Within ML-r2SCAN+rVV10, SrF₂ (110) on top of cubic HfO₂ (111) is found to have an interface dipole potential step ΔV of -1.81 eV.
Ca₆Mn₃Cu₂Pd₁₇Pt₄ (space group Pmmn, orthorhombic) was studied in ML-DFT-r2SCAN, where its largest sphere-integrated spin magnetic moment equals 4.17 μ_B.
Within ML-DFT-r2SCAN, Ca7Mg5In2Ag5Sn (space group I4/mcm) is found to have a theoretical density of 4.20 g cm⁻³.
Within ML-r2SCAN+rVV10, Pd (111) in contact with ZrSi (111) (remark: this method failed a lab check) is found to have a θc of 1 °.